Machine-learning estimates, not calculations

surrogate HSE06 gives the K-Cu pair (K_i–Cu_i) in 3C-SiC (remark: shallow levels aren't counted) a trap level Et − Ev (+2/0) of 1.68 eV.